{"formula": "AgSn₃Te₄", "sg": "I4/mmm", "xc": "ML-r2SCAN meta-GGA", "G [GPa]": 19.7}